Machine-learning estimates, not calculations

Task: estimate the estimated r²SCAN+rVV10 result for the rhombohedral CsICl2(01-12)/cubic KTaO3(110) interface.
Answer: W_sep 0.5 J/m²

Q: What does estimated r²SCAN+rVV10 give for the hexagonal AuSn(10-11)/tetragonal CoGa3(100) interface?
A: The W_sep is 1.8 J/m².

Q: What does estimated r²SCAN+rVV10 give for the cubic Sc3InN(110)/cubic Mo3Ga(110) interface?
A: The W_sep is 3.6 J/m².

Task: estimate the estimated r²SCAN+rVV10 result for the cubic ThTe(110)/trigonal Co2AlSi2(01-11) interface.
Answer: W_sep 2.5 J/m²

Q: What does estimated r²SCAN+rVV10 give for the cubic TbMg(110)/cubic RuSi(110) interface (remark: this method failed a lab check: work of separation)?
A: The W_sep is 3.2 J/m².

Task: estimate the estimated r²SCAN+rVV10 result for P63/mmc Ti(0001) on P63/mmc Zr(0001).
Answer: W_sep 4 J/m²

Task: estimate the estimated r²SCAN+rVV10 result for the cubic ZrRh3(110)/tetragonal Mo5Si3(110) interface.
Answer: W_sep 4.7 J/m²

Task: estimate the estimated r²SCAN+rVV10 result for the tetragonal SrWO4(101)/hexagonal CdS(10-10) interface.
Answer: W_sep 0.6 J/m²

Q: What does estimated r²SCAN+rVV10 give for the cubic Pd(100)/cubic ScAs(100) interface?
A: The W_sep is 3.3 J/m².

Task: estimate the estimated r²SCAN+rVV10 result for the rhombohedral Ni3C(10-14)/orthorhombic YGe3(010) interface.
Answer: W_sep 3.9 J/m²

Q: What does estimated r²SCAN+rVV10 give for the orthorhombic PtGe2(110)/orthorhombic TiGe2(111) interface?
A: The W_sep is 1.6 J/m².

Task: estimate the estimated r²SCAN+rVV10 result for the hexagonal ScB2(10-11)/tetragonal Sr4As2O(001) interface (remark: this method failed a lab check: work of separation).
Answer: W_sep 1.1 J/m²

Task: estimate the estimated r²SCAN+rVV10 result for the tetragonal WSi2(001)/orthorhombic CaCl2(100) interface (remark: this method failed a lab check: work of separation).
Answer: W_sep 0.5 J/m²

Q: What does estimated r²SCAN+rVV10 give for Cmcm SrSn(001) on P4/nmm LaCuOSe(101) (remark: this method failed a lab check: work of separation)?
A: The W_sep is 0.7 J/m².

Q: What does estimated r²SCAN+rVV10 give for Pm-3m SrHg(100) on I41/amd TiO2(101) (remark: this method failed a lab check: work of separation)?
A: The W_sep is 1.9 J/m².

Q: What does estimated r²SCAN+rVV10 give for the cubic Pb(100)/hexagonal C(0001) interface?
A: The W_sep is 0.4 J/m².

Q: What does estimated r²SCAN+rVV10 give for I4/mcm Mo5Si3(100) on I4/mmm Ba2PbO4(001) (remark: this method failed a lab check: work of separation)?
A: The W_sep is 3.1 J/m².

Q: What does estimated r²SCAN+rVV10 give for the orthorhombic YScO3(100)/tetragonal CoF2(100) interface?
A: The W_sep is 1.7 J/m².

Task: estimate the estimated r²SCAN+rVV10 result for the Hf(0001)/VSi2(11−21) interface (remark: this method has passed no lab check, and failed one on pairs that react).
Answer: W_sep 4.2 J/m²

Q: What does estimated r²SCAN+rVV10 give for the monoclinic MgGeO3(110)/cubic BaF2(111) interface?
A: The W_sep is 0.8 J/m².

Task: estimate the estimated r²SCAN+rVV10 result for the tetragonal IrO2(110)/orthorhombic K2Se3(110) interface (remark: this method failed a lab check: work of separation).
Answer: W_sep 1.2 J/m²

Q: What does estimated r²SCAN+rVV10 give for the cubic C(111)/rhombohedral NiTiO3(0001) interface?
A: The W_sep is 1.3 J/m².

Task: estimate the estimated r²SCAN+rVV10 result for the cubic InTe(111)/tetragonal SrMoO4(112) interface (remark: this method failed a lab check: work of separation).
Answer: W_sep 0.5 J/m²

Q: What does estimated r²SCAN+rVV10 give for the tetragonal Nb3Si2(110)/tetragonal AlInP2(100) [zincblende (110)] interface (remark: this method failed a lab check: work of separation)?
A: The W_sep is 2.7 J/m².

Q: What does estimated r²SCAN+rVV10 give for the orthorhombic CoGe2(110)/hexagonal Pm(0001) interface?
A: The W_sep is 3.4 J/m².

Q: What does estimated r²SCAN+rVV10 give for the tetragonal TiAl3(001)/cubic ScPt3(110) interface?
A: The W_sep is 5 J/m².

Q: What does estimated r²SCAN+rVV10 give for P63/mmc Be(0001) on Fm-3m K2Se(111) (remark: this method failed a lab check: work of separation)?
A: The W_sep is 0.4 J/m².

Task: estimate the estimated r²SCAN+rVV10 result for Im-3m Li(110) on C2/m NbAs2(20-1).
Answer: W_sep 2.3 J/m²

Q: What does estimated r²SCAN+rVV10 give for the orthorhombic IrSi(011)/orthorhombic PdGe(011) interface?
A: The W_sep is 3.1 J/m².

Q: What does estimated r²SCAN+rVV10 give for the orthorhombic RuB2(100)/orthorhombic CuSbS2(001) interface (remark: this method failed a lab check: work of separation)?
A: The W_sep is 1.4 J/m².

Task: estimate the estimated r²SCAN+rVV10 result for the monoclinic NbAs2(20-1)/tetragonal Sr4P2O(101) interface (remark: this method failed a lab check: work of separation).
Answer: W_sep 1.1 J/m²

Task: estimate the estimated r²SCAN+rVV10 result for the orthorhombic CrB(111)/orthorhombic MgSiN2(100) interface (remark: this method failed a lab check: work of separation).
Answer: W_sep 2.5 J/m²